# ML estimates for real and hypothetical materials (not first-principles results)

crystal & space group & method & remark & result \\
\hline
amorphous Si42Ta42Ti16 oxynitride with 22% N & - & ML-HSE06 & a learned potential made the glass & predicted gap with tail states 3.35 eV \\
FeScTaO$_5$ & Cmc2$_1$, no. 36 & ML-r2SCAN & without LO-TO splitting & top optical phonon 813 cm⁻¹ \\